W(110) on AlF3(01−12) (rhombohedral trifluoride structure) / ML-r2SCAN+rVV10 with HSE06 band edges / electron barrier: 2.7 eV
SiC(110) (zinc blende type)–Tl(0001) interface / ML-r2SCAN+rVV10 with HSE06 band edges / electron barrier: 0.6 eV
orthorhombic perovskite-structured LaGaO$_3$(120)–CuPd(110) interface / ML-r2SCAN+rVV10 with HSE06 band edges / electron barrier: 2.8 eV
scheelite-structured BaWO$_4$(001)–CuAu(101) interface / ML-r2SCAN+rVV10 with HSE06 band edges / electron barrier: 2.4 eV
rock salt-structured NaCl(001)–Ti(0001) interface / ML-r2SCAN+rVV10 with HSE06 band edges / electron barrier: 1.4 eV
rock salt-structured LiF(110)–Os(0001) interface / ML-r2SCAN+rVV10 with HSE06 band edges / electron barrier: 6.3 eV
SiO$_2$(101) (α-cristobalite type)–Ru(0001) interface / ML-r2SCAN+rVV10 with HSE06 band edges / electron barrier: 3.7 eV
scheelite-structured CaWO$_4$(001)–Cr(110) interface / ML-r2SCAN+rVV10 with HSE06 band edges / electron barrier: 1.1 eV
Al$_2$O$_3$(0001) (corundum type)–Li(110) interface / ML-r2SCAN+rVV10 with HSE06 band edges / electron barrier: 2.7 eV
SiC(110) (zinc blende type)–In(101) interface / ML-r2SCAN+rVV10 with HSE06 band edges / electron barrier: 0.6 eV
Pt(001) on BeAl2O4(100) (olivine structure) / ML-r2SCAN+rVV10 with HSE06 band edges / electron barrier: 5.7 eV
thortveitite-structured Y$_2$Si$_2$O$_7$(110)–Ti(0001) interface / ML-r2SCAN+rVV10 with HSE06 band edges / electron barrier: 1.6 eV